Predictions of a model fitted to DFT for known or invented materials.

According to ML-r²SCAN+rVV10, Sb(0001) on VC(001) (rock salt structure) (remark: this method failed a lab check) has a work of separation W_sep of 0.61 J m⁻². According to ML-r²SCAN+rVV10, the CuZn(110)–magnesium orthosilicate (100) interface (remark: this method failed a lab check) has a work of separation W_sep of 0.88 J m⁻². At the ML-r²SCAN+rVV10 level, the CuZn(110)–rhodium silicide (110) interface (remark: this method failed a lab check) shows a work of separation W_sep of 2.66 J m⁻². According to ML-r²SCAN+rVV10, the bismuth(0001)–iridium oxide (101) interface (remark: this method failed a lab check) has a work of separation W_sep of 1.15 J m⁻². According to ML-r²SCAN+rVV10, the rhodium(111)–S-terminated Ti2SC(0001) interface (remark: this method failed a lab check) has a work of separation W_sep of 2.45 J m⁻². At the ML-r²SCAN+rVV10 level, the cobalt(0001)–B-terminated niobium diboride (0001) interface (remark: this method failed a lab check) shows a work of separation W_sep of 4.35 J m⁻². At the ML-r²SCAN+rVV10 level, the aluminum(111)–tetragonal zirconia-type zirconia(101) interface (remark: this method failed a lab check) shows a work of separation W_sep of 1.11 J m⁻². At the ML-r²SCAN+rVV10 level, the platinum(111)–Sn-terminated titanium tin carbide (0001) interface (remark: this method failed a lab check) shows a work of separation W_sep of 3.37 J m⁻². At the ML-r²SCAN+rVV10 level, the gold(111)–Nb-terminated Nb2AlC(0001) interface (remark: this method failed a lab check) shows a work of separation W_sep of 4.22 J m⁻². According to ML-r²SCAN+rVV10, the CuPd(110)–β-silicon nitride-type silicon nitride (10−10) interface (remark: this method failed a lab check) has a work of separation W_sep of 2.30 J m⁻². At the ML-r²SCAN+rVV10 level, the nickel(001)–potassium tantalate (110) interface (remark: this method failed a lab check) shows a work of separation W_sep of 1.39 J m⁻². According to ML-r²SCAN+rVV10, the CuZn(110)–lithium niobate (11−20) interface (remark: this method failed a lab check) has a work of separation W_sep of 0.76 J m⁻². At the ML-r²SCAN+rVV10 level, the copper(001)–dititanium nitride (111) interface (remark: this method failed a lab check) shows a work of separation W_sep of 2.86 J m⁻². According to ML-r²SCAN+rVV10, Pd(001) on HfGeO4(001) (scheelite structure) (remark: this method failed a lab check) has a work of separation W_sep of 1.13 J m⁻². At the ML-r²SCAN+rVV10 level, Al(001) on In2O3(0001) (corundum structure) (remark: this method failed a lab check) shows a work of separation W_sep of 1.71 J m⁻². According to ML-r²SCAN+rVV10, the iridium(111)–calcium fluoride (111) interface (remark: this method failed a lab check) has a work of separation W_sep of 0.51 J m⁻². According to ML-r²SCAN+rVV10, TiAl(101) on SrF2(111) (fluorite structure) (remark: this method failed a lab check) has a work of separation W_sep of 0.59 J m⁻². According to ML-r²SCAN+rVV10, the CuAu(101)–dimolybdenum carbide (111) interface (remark: this method failed a lab check) has a work of separation W_sep of 2.90 J m⁻². At the ML-r²SCAN+rVV10 level, the rhenium(0001)–corundum-type gallium oxide (11−20) interface (remark: this method failed a lab check) shows a work of separation W_sep of 2.10 J m⁻². At the ML-r²SCAN+rVV10 level, La(001) on K-ended KMgF3(001) (cubic perovskite structure) (remark: this method failed a lab check) shows a work of separation W_sep of 0.40 J m⁻². At the ML-r²SCAN+rVV10 level, the nickel monoaluminide (110)–Nb-terminated niobium diboride (0001) interface (remark: this method failed a lab check) shows a work of separation W_sep of 4.38 J m⁻². According to ML-r²SCAN+rVV10, the palladium(111)–Al-terminated titanium aluminum carbide 312 (0001) interface (remark: this method failed a lab check) has a work of separation W_sep of 4.60 J m⁻². At the ML-r²SCAN+rVV10 level, the lead(001)–lanthanum oxide (0001) interface (remark: this method failed a lab check) shows a work of separation W_sep of 0.41 J m⁻². According to ML-r²SCAN+rVV10, the titanium nitride (001)–Mg-terminated magnesium diboride (0001) interface (remark: this method failed a lab check) has a work of separation W_sep of 1.53 J m⁻².